Task: estimate the ML-r2SCAN+U result for Rb2PdBr6 [P-3m1].
Answer: density 4.5 g/cm³